To the reader: each result here is what a machine-learned model estimates the named functional would give, not a calculation or measurement. Some random noise has been added.

Checked the ML-estimated r2SCAN+rVV10 film-substrate work of separation (including relaxation, with the impurity remaining on the surface where it is more stable) for the Os(0001)-on-PbF$_2$(110) (fluorite type) interface carrying a sheet density of 5.1e14 oxygen atoms per cm² (remark: this method failed a lab check: a work of adhesion's change between two substrates) and got about 0.5 J/m².
The work of separation for Co(0001)/La$_2$SiO$_5$(100) (X1 oxyorthosilicate type) with hydrogen at an areal density of 14.3 nm^-2 between film and substrate (remark: this method failed a lab check: a work of adhesion's change between two substrates), according to ML-estimated r2SCAN+rVV10, is 0.4 J/m².
Turning to Au(111) deposited over 0.90 ML of chlorine on Ta-ended Ta$_2$N(10$\bar{1}$1) (ε-Fe2N type) (remark: not checked against measurements), the ML-estimated r2SCAN interfacial work of separation (both surfaces relaxed, impurity retained by the one that binds it more strongly) amounts to 0.1 J/m².
Result for the Nb(110)/PtCoO$_2$(01$\bar{1}$2) (delafossite type) boundary decorated with 0.44 ML of nitrogen (remark: not checked against measurements), ML-estimated r2SCAN level, relaxed separation work: 2.8 J/m².
For the film-substrate work of separation (including relaxation, with the impurity remaining on the surface where it is more stable) for Pd(001) on MoO$_2$(100) (tugarinovite type) with 4.3 atoms of phosphorus per square nanometre where the two meet (remark: this method has passed no lab check, and failed one on pairs that react), the ML-estimated r2SCAN+rVV10 value is 1.1 J/m².
We report the ML-estimated r2SCAN+rVV10 work of separation for K(110) on TiAl-ended Ti$_3$AlC(001) (antiperovskite type) with carbon impurities at 2.2e14 cm⁻² between them (remark: this method has passed no lab check, and failed one on pairs that react) as about 0.67 J/m².
Result for Sb(0001) on Sc$_2$O$_3$(110) (bixbyite type) with oxygen impurities at 1.2e15 cm⁻² where the two meet (remark: not checked against measurements), ML-estimated r2SCAN level, relaxed work of separation (cost per unit area of detaching the film, with the impurity on the more favourable face): 0.8 J/m².
The relaxed adhesion energy (work per area to split the interface, minimized over which surface keeps the impurity) obtained with ML-estimated r2SCAN+rVV10 for the NiAl(110)/TiB(210) (FeB type) interface with 6.4e14 atoms/cm² of aluminum (remark: this method has passed no lab check, and failed one on pairs that react) is 2.80 J/m².
Evaluating the work of separation after relaxation for the TiN(001)/Ti-ended Ti$_3$SiC$_2$(0001) (312 MAX type) junction incorporating carbon at a coverage of 0.09 ML (remark: this method has passed no lab check, and failed one on pairs that react) with ML-estimated r2SCAN+rVV10 gives about 2.6 J/m².
When the Os(0001)/ZnO(10$\bar{1}$0) (wurtzite type) interface after the addition of 9.9 atoms of nitrogen per square nanometre (remark: not checked against measurements) is treated with ML-estimated r2SCAN, the impurity-modified work of separation is 0.54 J/m².
Next is the interface between Au(111) and TiN(110) (rock salt type) containing 0.15 ML of sulfur (remark: this method has passed no lab check, and failed one on pairs that react), where ML-estimated r2SCAN+rVV10 puts the relaxed work of separation (cost per unit area of detaching the film, with the impurity on the more favourable face) at about 1.2 J/m².
For the work of separation (relaxed separated slabs minus the joined interface, per unit area, with the impurity on its preferred side) for the W(110)/TaN-ended TaN(10$\bar{1}$1) (tungsten carbide structure) stack with a sheet density of 2.2e14 chlorine atoms per cm² between the layers (remark: not checked against measurements), the ML-estimated r2SCAN value is 1.51 J/m².
The ML-estimated r2SCAN+rVV10 number for the impurity-modified work of separation of the Al$_3$Sc(111)-on-Ta$_2$C(0001) (anti-CdI2 type) interface carrying 4.6 nitrogen atoms per square nanometre (remark: this method has passed no lab check, and failed one on pairs that react) is about 3.43 J/m².
If you need the separation energy per unit area (after relaxation, impurity kept on the side that minimizes the energy) for Sn(100) on Li$_2$O(111) (antifluorite type) with 6.8 atoms of carbon per square nanometre between them (remark: this method failed a lab check: a work of adhesion's change between two substrates), ML-estimated r2SCAN+rVV10 gives about 0.4 J/m².
According to ML-estimated r2SCAN+rVV10, the relaxed adhesion energy (work per area to split the interface, minimized over which surface keeps the impurity) for TiSi-ended Ti$_5$Si$_3$(10$\bar{1}$1) (Mn5Si3 type) covered first with nitrogen at 13.9 atoms per nm² and then with Cr(110) (remark: this method has passed no lab check, and failed one on pairs that react) equals 2.9 J/m².
Our ML-estimated r2SCAN estimate of the relaxed work of separation (cost per unit area of detaching the film, with the impurity on the more favourable face) for the Co(0001)/HfO$_2$(001) (tetragonal zirconia structure) junction incorporating sulfur at an areal density of 3.1 nm^-2 (remark: not checked against measurements) is about 0.4 J/m².
In the ML-estimated r2SCAN description of Ag(111) bonded to SiO$_2$(001) (α-cristobalite structure) with 2.8 atoms/nm² of sulfur in between (remark: not checked against measurements), the interfacial work of separation is 1.4 J/m².
